Surrogate-model predictions

Task: estimate the ML-predicted DFT-HSE06 result for a complex of La incorporated on the Hf sublattice and the vanadium interstitial in monoclinic HfO<sub>2</sub> (remark: shallow levels aren't counted).
Answer: charge-state transition level (+2/+1) referenced to the VBM 2.64 eV

Q: What does surrogate HSE06 give for interstitially diffusing In with charge +3 in SiC (4H)?
A: The diffusion barrier is 2.27 eV.